Estimates from a network trained on simulations for materials that may not exist

With ML-HSE06 + spin-orbit coupling, we obtain for AlAs0.75P0.25/AlAs0.625P0.375 on GaAs(001) (remark: this method failed a lab check) a CBM of AlAs0.625P0.375 relative to AlAs0.75P0.25 of -0.1 eV.
Calculations on the CdZnTe2(110)/LaRu2 interface with ML-DFT (r2SCAN) yield an interface energy E_int of -1.1 J/m2.
With ML-r²SCAN+rVV10, we obtain for Nb3Pd4Ge4 in Immm an estimated electronic band gap of 0.0 eV.
Calculations on a Ti_V center in ScVO2(SeO3)2 in P2_1/c with ML-hybrid DFT (HSE06) (remark: further charges may be stable) yield an ε(+/0) − Ev of 1.0 eV.
Calculations on amorphous hafnium aluminum oxynitride (Al/(Hf+Al) = 0.39, N/(N+O) = 0.13) with ML-r²SCAN with HSE06's shift (remark: a learned potential made the glass; this method failed a lab check) yield an estimated Tauc optical gap of 4.5 eV.
Calculations on a neutral V_Ti center in Ti2Se in C2/m (Ti-rich growth conditions) with ML-r²SCAN+rVV10 yield a ΔEf of 1.4 eV.
With ML-DFT (r2SCAN), we obtain for a-Al2O3 with a crystalline WMoN2 overlayer (remark: a learned potential made the glass; this method failed a lab check) a WF_eff of 4.6 eV.
Calculations on Na2Nd3N4 (11-26) in R3m with ML-DFT (r2SCAN) yield a surface energy of 0.7 J/m2.
Calculations on amorphous Zn45Ge28Te14In13 oxide with ML-DFT (r2SCAN) (remark: a learned potential made the glass) yield a static k value of 12.
With an ML model of a dielectric-dependent hybrid + spin-orbit coupling, we obtain for β-Lu2O3/β-Al1.5Ga0.5O3 on β-Ga2O3(010) (remark: this method failed a lab check) a VBM of β-Lu2O3 relative to β-Al1.5Ga0.5O3 of 0.7 eV.
With ML-r²SCAN+rVV10, we obtain for NiIn15Se16Te8 in Cm an enthalpy of formation of -0.5 eV/atom.
With ML-hybrid DFT (HSE06), we obtain for a vanadium-on-beryllium substitution in BeCN2 in R-3m (remark: further charges may be stable) an ε(+/0) − Ev of 1.7 eV.
Calculations on the (010) surface of Pr2Ni2Hg in Cmmm with ML-RPBE yield a RPBE ΔE_ads(*H) of -0.6 eV.
With ML-DFT (r2SCAN), we obtain for C in Co at 800 K a free energy of grain boundary segregation of -0.7 eV.
Calculations on ScZn3P3 (0001) in P6_3/mmc with ML-DFT (r2SCAN) yield an E_vac − E_VBM of 4.5 eV.
Calculations on Ag2Bi2O3 in P-1 with ML-DFT (r2SCAN) yield an electrical resistivity at 300 K of 45 micro-ohm cm.
Calculations on Tl3ZnI5 (001) in I4/mcm with ML-r²SCAN+rVV10 yield a surface energy of 0.2 J/m2.
Calculations on I41/a BaWO4(001) on P-4m2 Si3Ge(110) [diamond structure (100)] with ML-r²SCAN+rVV10 with HSE06 band edges yield a VBM of BaWO4 relative to Si3Ge of -4.9 eV.
Calculations on Zr3CoAl2C in Fd-3m with ML-DFT (r2SCAN) yield a bulk elastic modulus of 151 GPa.
Calculations on ZrCoAs2 (102) in P4/nmm with ML-RPBE yield a ΔE_CH3* (RPBE) of 0.4 eV.
With ML-r²SCAN+rVV10 with HSE06 band edges, we obtain for xenon(100)/aluminum phosphide (110) a VBM of Xe relative to AlP of -2.0 eV.
Calculations on the (100) surface of LiGaS2 in P2/m with ML-DFT (r2SCAN) yield an E_vac − E_VBM of 6.2 eV.
Calculations on a La_Ba center in Ba2Ga6O11 in Pnnm (under the most favorable growth conditions for the defect) with ML-r²SCAN with HSE06 band edges (remark: further charges may be stable) yield a defect formation energy E^f for a mid-gap Fermi level of -0.6 eV.
With ML-hybrid DFT (HSE06), we obtain for AlNdGa4Se8 (101) in P-42m (from the bulk band edges) (remark: 4f levels left out) an E_vac − E_VBM of 5.7 eV.
Calculations on I4/mmm MoSi2(110) on C2/c CaGa4O7(100) with ML-r²SCAN+rVV10 with HSE06 band edges (remark: this method failed a lab check) yield a φBn of 1.2 eV.
Calculations on Na4SnBr6 in R-3c with ML-r²SCAN+rVV10 yield an estimated electronic band gap of 3.3 eV.
With ML-DFT (r2SCAN), we obtain for Dion–Jacobson layered perovskite RbSr2Ta3O10 an electron effective mass of 0.5 m_e.
Calculations on LuScCd2I2O12 in P-3m1 with ML-r²SCAN+D4 yield a bulk elastic modulus of 130 GPa.
Calculations on C4H10ClNO in P21/c with ML-hybrid DFT (HSE06) yield an estimated electronic band gap of 6.9 eV.
Calculations on the tetragonal hafnium oxide (100)/TaIr3(111) interface with ML-r²SCAN+rVV10 (remark: this method failed a lab check) yield a W_sep of 2.4 J/m2.
Calculations on Cd3Co3(AsO4)4 in P2_1/c with ML-r²SCAN+U yield an enthalpy of formation of -1.5 eV/atom.
With ML-DFT (r2SCAN), we obtain for BeGaTiS4 in Imma a bulk elastic modulus of 92 GPa.